In place of calculations or measurements, all entries below give a machine-learned model's estimate of what the named method would yield. Some random noise has been added.

For nitrogen on a host lattice site at the interface between TiIr<sub>3</sub> and Si (001) (remark: an idealized interface), the interfacial segregation energy (energy at the preferred interface site, taking the semiconductor interior as zero) at the ML-r2SCAN meta-GGA level of theory is -1.6 eV.
The short answer is that the ML-r2SCAN meta-GGA interfacial dopant segregation energy for phosphorus at a site normally held by Si in the interfacial region of Tm/SiGe (001) (remark: an idealized interface) is about -2.1 eV.
The ML-r2SCAN meta-GGA prediction for the segregation energy of an interface between Ti<sub>2</sub>In<sub>5</sub> (relaxed from COD 7222709) and SiGe (001) containing indium on the Si sublattice (remark: an idealized interface) is about -1.21 eV.
Q: What is the ML-r2SCAN meta-GGA segregation energy (final minus initial energy as the dopant leaves the semiconductor interior for the best interface site) for YGa<sub>6</sub> (relaxed from COD 1523759) on Si (001) with the hydrogen interstitial at the interface (remark: an idealized interface)? A: about -1.5 eV.
The ML-r2SCAN meta-GGA prediction for the interface segregation energy of substitutional tin at the Si (001) face beneath a layer of Hf<sub>5</sub>Ge<sub>3</sub> (remark: an idealized interface) is -0.7 eV.
Going by ML-r2SCAN meta-GGA, the dopant segregation energy (best interface site relative to the semiconductor interior, negative if the interface is preferred) for the La<sub>4</sub>Rh<sub>3</sub>/Si (111) heterointerface hosting the silver interstitial (remark: an idealized interface) should be -2.23 eV.
We report the ML-r2SCAN meta-GGA energy of segregation (dopant at the optimal interface site minus dopant in the semiconductor) for an interface between TiB and Si (110) containing an interstitial carbon atom (remark: an idealized interface) as about -3.43 eV.
Going by ML-r2SCAN meta-GGA, the interfacial dopant segregation energy for an interstitial manganese atom at the plane of contact between Er and SiGe (001) (remark: an idealized interface) should be -2.0 eV.
Density functional theory with ML-r2SCAN meta-GGA puts the segregation energy (final minus initial energy as the dopant leaves the semiconductor interior for the best interface site) for tellurium on a host lattice site sitting between the Mo film and the Si (110) surface (remark: an idealized interface) at -2.03 eV.
Question: For a single chromium interstitial at an interface site in the Sn/Si (001) stack (remark: an idealized interface), what is the interfacial dopant segregation energy in ML-r2SCAN meta-GGA? Answer: -0.82 eV.
Our ML-r2SCAN meta-GGA estimate of the solute segregation energy (energy with the dopant at its preferred interface site less that with it in the semiconductor) for a single antimony atom replacing Si where Cu meets Si (001) (remark: an idealized interface) is -0.41 eV.
The table lists the ML-r2SCAN meta-GGA bulk-to-interface segregation energy for one bismuth atom in place of a host Ge atom in the interfacial region of Ti<sub>0.8</sub>Zr<sub>0.2</sub>O<sub>2</sub>/Ge (001) (remark: an idealized interface; a learned potential made the glass) as 0.03 eV.
Within the ML-r2SCAN meta-GGA approximation, the interfacial segregation energy (energy at the preferred interface site, taking the semiconductor interior as zero) for a single sulfur atom replacing Si at an interface site in the Y<sub>3</sub>Ge<sub>5</sub>/Si (111) stack (remark: an idealized interface) takes the value about -1.2 eV.
